# Properties predicted by machine learning for possibly hypothetical materials (not calculations)

When Cd(0001) on Si3N4(10−10) (β-silicon nitride structure) is calculated with ML-r2SCAN+rVV10 (remark: this method failed a lab check), the interfacial cleavage energy is 1.28 J m⁻².

We ran ML-r2SCAN+rVV10 on Pt(001) on Ti-ended Ti2AlC(0001) (211 MAX structure) (remark: this method failed a lab check) and found that its interfacial cleavage energy is 6.45 J m⁻².

We ran ML-r2SCAN+rVV10 on the Cu(001)/scheelite-structured SrMoO₄(112) interface (remark: this method failed a lab check) and found that its interfacial cleavage energy is 0.78 J m⁻².

We ran ML-r2SCAN+rVV10 on the Ce(001)/MnP-structured PtSi(210) interface (remark: this method failed a lab check) and found that its interfacial cleavage energy is 3.19 J m⁻².